{"compound": "amorphous Hf0.7Si0.3O1.45N0.36/SiGe heterojunction", "method": "ML-r2SCAN with hybrid band edges", "remark": "a learned potential made the glass; this method failed a lab check", "conduction band discontinuity (Hf0.7Si0.3O1.45N0.36 minus SiGe) [eV]": 1.91}
{"compound": "amorphous Mg0.8Al0.2O1.1/InAs heterojunction", "method": "ML-r2SCAN with hybrid band edges", "remark": "a learned potential made the glass; this method failed a lab check", "conduction band discontinuity (Mg0.8Al0.2O1.1 minus InAs) [eV]": 3.02}
{"compound": "amorphous Al0.6Si0.4O1.7/1L-MoSe2 heterojunction", "method": "ML-r2SCAN with hybrid band edges", "remark": "a learned potential made the glass; this method failed a lab check", "conduction band discontinuity (Al0.6Si0.4O1.7 minus MoSe2) [eV]": 1.97}
{"compound": "amorphous Ti0.6Ga0.4O1.1N0.47/InGaAs2 heterojunction", "method": "ML-r2SCAN with hybrid band edges", "remark": "a learned potential made the glass; this method failed a lab check", "conduction band discontinuity (Ti0.6Ga0.4O1.1N0.47 minus InGaAs2) [eV]": 1.37}
{"compound": "amorphous Si0.8B0.2O2/GaN heterojunction", "method": "ML-r2SCAN with hybrid band edges", "remark": "a learned potential made the glass; this method failed a lab check", "conduction band discontinuity (Si0.8B0.2O2 minus GaN) [eV]": 4.17}
{"compound": "amorphous Hf0.7Nb0.3O2.15/4H-SiC heterojunction", "method": "ML-r2SCAN with hybrid band edges", "remark": "a learned potential made the glass; this method failed a lab check", "conduction band discontinuity (Hf0.7Nb0.3O2.15 minus 4H-SiC) [eV]": 0.19}
{"compound": "amorphous B0.5Zr0.5O1.07N0.46/GaN heterojunction", "method": "ML-r2SCAN with hybrid band edges", "remark": "a learned potential made the glass; this method failed a lab check", "conduction band discontinuity (B0.5Zr0.5O1.07N0.46 minus GaN) [eV]": 1.65}
{"compound": "amorphous Si0.7Hf0.3O2/1L-MoTe2 heterojunction", "method": "ML-r2SCAN with hybrid band edges", "remark": "a learned potential made the glass; this method failed a lab check", "conduction band discontinuity (Si0.7Hf0.3O2 minus MoTe2) [eV]": 2.16}
{"compound": "amorphous Al0.6Ge0.4O1.24N0.31/Ga2AsSb heterojunction", "method": "ML-r2SCAN with hybrid band edges", "remark": "a learned potential made the glass; this method failed a lab check", "conduction band discontinuity (Al0.6Ge0.4O1.24N0.31 minus Ga2AsSb) [eV]": 1.63}
{"compound": "amorphous As0.7Ti0.3O2.35/4H-SiC heterojunction", "method": "ML-r2SCAN with hybrid band edges", "remark": "a learned potential made the glass; this method failed a lab check", "conduction band discontinuity (As0.7Ti0.3O2.35 minus 4H-SiC) [eV]": 0.66}
{"compound": "amorphous Ti0.8Ge0.2O1.71N0.19/4H-SiC heterojunction", "method": "ML-r2SCAN with hybrid band edges", "remark": "a learned potential made the glass; this method failed a lab check", "conduction band discontinuity (Ti0.8Ge0.2O1.71N0.19 minus 4H-SiC) [eV]": -0.26}
{"compound": "amorphous Pr0.8Hf0.2O1.6/GaN heterojunction", "method": "ML-r2SCAN with hybrid band edges", "remark": "a learned potential made the glass; this method failed a lab check; 4f levels left out", "conduction band discontinuity (Pr0.8Hf0.2O1.6 minus GaN) [eV]": 1.60}